Estimated by a model fitted to DFT

## film of tetragonal Hf3Si2(111) on orthorhombic Ag3Sn(100)
surrogate r2SCAN+rVV10 results
work of separation (WoS): 2.83 J/m2

## film of cubic Nb3Pt(110) on rhombohedral ZnPtF6(01-12)
surrogate r2SCAN+rVV10 results
remark: this method failed a lab check: work of separation
work of separation (WoS): 4.6 J/m2

## film of cubic TiNiSn(110) on trigonal SiO2(01-11)
surrogate r2SCAN+rVV10 results
work of separation (WoS): 2.02 J/m2

## P63/mmc Ti2AlN(0001) on P-6m2 WC(11-20)
surrogate r2SCAN+rVV10 results
work of separation (WoS): 6.24 J/m2